{"formula": "Rb6Ca3Te2F20", "sg": "I4/mmm", "xc": "ML-HSE", "estimated bandgap [eV]": 5.46}
{"formula": "Au(111)/KMgF₃(110) (cubic perovskite type) interface", "xc": "ML-r²SCAN+rVV10 with HSE06 band edges", "barrier height ΦBn [eV]": 4.29}
{"formula": "CaMg₄Te₅ (calcium magnesium telluride)", "sg": "Fdd2, no. 43", "xc": "ML-r²SCAN+rVV10", "formation energy [eV atom⁻¹]": -1.13}
{"formula": "Zr2SnGe2Sb3Te2", "sg": "I-4m2", "xc": "ML-HSE", "estimated bandgap [eV]": 0.00}
{"formula": "BaGa₂Se₄ (barium gallium selenide)", "sg": "Fddd, no. 70", "case": "point defect V_Se, in the growth that favours it most", "xc": "ML-r²SCAN+rVV10 with HSE06 band edges", "remark": "further charges may be stable", "formation energy ΔEf with the Fermi level at the center of the bandgap [eV]": 1.92}
{"formula": "Hf5Zr5Si4C6", "sg": "R-3m", "case": "(21-31) surface", "xc": "ML-r²SCAN", "work function Φ [eV]": 3.75}
{"formula": "Sr₃AsC", "sg": "Pm-3m, no. 221", "case": "(210) slab", "xc": "ML-r²SCAN", "work function Φ [eV]": 2.44}
{"formula": "Pd₃SnSb₂ (palladium tin antimonide)", "sg": "P2₁/m, no. 11", "xc": "ML-r²SCAN", "bare plasma frequency ωpl [eV]": 4.70}